Surrogate-model predictions

At the ML-predicted HSE06 hybrid DFT level, a sodium interstitial defect complexed with substitutional tantalum on the hafnium site in HfO₂ (Pca2₁, orthorhombic) shows a binding energy (positive if they attract) (between neutral defects) of 1.03 eV.
According to estimated HSE06 hybrid DFT, Cl on C's site next to S on C's site in 3C-SiC (F-43m) has a binding energy (positive if they attract) (Cl_C(+1) + S_C(+2) → Cl_C–S_C(+3)) of -0.68 eV.
According to surrogate HSE06 hybrid DFT, substitutional iodine on the nitrogen site complexed with substitutional iron on the gallium site in GaN has a binding energy (positive if they attract) (between neutral defects) of 1.65 eV.
According to ML-predicted HSE06 hybrid DFT, a nitrogen interstitial defect complexed with substitutional gallium on the indium site in bixbyite In₂O₃ (Ia3̄, cubic) has a binding energy (positive if they attract) (Ga_In(0) + N_i(+1) → Ga_In–N_i(+1)) of 0.55 eV.
At the surrogate HSE06 hybrid DFT level, substitutional sodium on the aluminum site complexed with substitutional manganese on the aluminum site in AlN shows a binding energy (positive if they attract) (between neutral defects) of 1.66 eV.
According to ML-HSE06 hybrid DFT, Be on Si's site next to Be on Si's site in α-quartz SiO2 (P3221) has a binding energy (positive if they attract) (Be_Si(-2) + Be_Si(-2) → Be_Si–Be_Si(-4)) of -2.77 eV.
According to ML-predicted HSE06 hybrid DFT, substitutional oxygen on the silicon site complexed with substitutional arsenic on the germanium site in zinc blende SiGe (F4̄3m, cubic) (ordered alloy structure) has a binding energy (positive if they attract) (As_Ge(+1) + O_Si(-1) → As_Ge–O_Si(0)) of 1.26 eV.
At the estimated HSE06 hybrid DFT level, In on Si's site next to Mg on Si's site in diamond cubic Si (Fd-3m) shows a binding energy (positive if they attract) (In_Si(0) + Mg_Si(+1) → In_Si–Mg_Si(+1)) of 1.64 eV.
According to ML-predicted HSE06 hybrid DFT, an iron interstitial defect complexed with substitutional sulfur on the oxygen site in HfZrO₄ (Pc, monoclinic) (ordered alloy structure) has a binding energy (positive if they attract) (S_O(+4) + Fe_i(+4) → S_O–Fe_i(+8)) of -1.75 eV.